Machine-learning estimates, not calculations

With estimated HSE06, we obtain for the nearest-neighbour configuration of one Ti atom in place of a host Hf atom and the S_O substitutional defect in o-HfO2 (space group Pca21) (remark: shallow levels aren't counted) a location of ε(+4/+2) above the valence band edge of 1.67 eV.